Surrogate-model predictions

Crystal; Theory; Remark; Work of separation [J/m²]
R-3c InF3(01-12) on P-3m1 Sm2O2S(0001); surrogate r2SCAN+rVV10; -; 1.47
P2₁3 PdGa(111) grown on P2₁/m Ir₄Si₅(001); surrogate r2SCAN+rVV10; -; 3.35
P4/mmm CoPt(100) on P-62m CaAgP(10-10); surrogate r2SCAN+rVV10; this method failed a lab check: work of separation; 3.14
Fd3̄m Si(100) grown on P4/nmm BaHCl(001); surrogate r2SCAN+rVV10; -; 0.42
C2/m TaSb2(20-1) on Fm-3m CaS(100); surrogate r2SCAN+rVV10; this method failed a lab check: work of separation; 0.39
Pm3̄m YB₆(111) grown on Pm3̄m BaMoO₃(111); surrogate r2SCAN+rVV10; -; 3.25
Pm-3m ThTe(110) on P63/mmc NbSe2(0001); surrogate r2SCAN+rVV10; -; 1.84
P4/mmm TaRu(111) on Pm-3m ThRh3(100); surrogate r2SCAN+rVV10; -; 5.85
P4mm BaTiO3(100) on R-3m NaHoS2(10-14); surrogate r2SCAN+rVV10; -; 1.73
P63mc ZnO(11-20) on P63/mmc K3As(0001); surrogate r2SCAN+rVV10; -; 0.9
C2/m BiS2(10-1) on P-3m1 MgBr2(0001); surrogate r2SCAN+rVV10; -; 0.2
F4̄3m NiMnSb(110) grown on P4̄3m Cu₃NbSe₄(110); surrogate r2SCAN+rVV10; this method failed a lab check: work of separation; 1.29
Pm3̄m YPt₃(110) grown on Pnma Ca₂SiO₄(100); surrogate r2SCAN+rVV10; this method failed a lab check: work of separation; 1.36
AgMg(110) in contact with TiO₂(110) (brookite type); surrogate r2SCAN+rVV10; this method failed a lab check: a work of adhesion's change between two substrates; 1.32
Fd3̄m HfMo₂(100) grown on Pnma NiGe(001); surrogate r2SCAN+rVV10; -; 4.58
Im3̄m Li(111) grown on P6₃/mmc Sm(0001); surrogate r2SCAN+rVV10; -; 1.33
Pm3̄m HfIr₃(100) grown on Fm3̄m Pd(110); surrogate r2SCAN+rVV10; -; 4.8
R3̄m HgIn(011̄2) grown on Pnnm OsP₂(001); surrogate r2SCAN+rVV10; this method failed a lab check: work of separation; 1.83
Tl(0001) in contact with TiO₂(101) (anatase type); surrogate r2SCAN+rVV10; this method failed a lab check: a work of adhesion's change between two substrates; 0.5
Fm3̄m LaP(100) grown on Pm3̄m CsCl(110); surrogate r2SCAN+rVV10; -; 0.29
P6̄2m Pd₂Ge(101̄0) grown on P4/nbm BaAl₂Te₄(100); surrogate r2SCAN+rVV10; this method failed a lab check: work of separation; 0.78
Im3̄m Fe(100) grown on Cmcm ZrSi₂(001); surrogate r2SCAN+rVV10; -; 4.29
I4/mmm Ba3In2O6(001) on Fm-3m KI(110); surrogate r2SCAN+rVV10; -; 0.32
P63/mmc Lu(0001) on Fm-3m NaBr(100); surrogate r2SCAN+rVV10; this method failed a lab check: work of separation; 0.55
P4₁32 Mo₃Al₂C(110) grown on Im3̄m Li(110); surrogate r2SCAN+rVV10; -; 2.44
CuAu(101) in contact with andalusite-type Al₂SiO₅(101); surrogate r2SCAN+rVV10; this method failed a lab check: a work of adhesion's change between two substrates; 0.71
Fm3̄m Pt(110) grown on Pnma Cr₃C₂(001); surrogate r2SCAN+rVV10; -; 4.99
I4/mmm La2O2Te(101) on P-3m1 Mg3Sb2(01-11); surrogate r2SCAN+rVV10; -; 0.39
P63/mmc NiSb(10-11) on Fddd TiGe2(111); surrogate r2SCAN+rVV10; -; 2.18
P3̄m1 PdTe₂(0001) grown on Cmcm ZrSi₂(021); surrogate r2SCAN+rVV10; -; 1.11
Fm3̄m Al(110) grown on C2/m Nb₆C₅(111̄); surrogate r2SCAN+rVV10; -; 2.99
Cmcm TiSi2(010) on P63/m Nb3S4(10-10); surrogate r2SCAN+rVV10; -; 2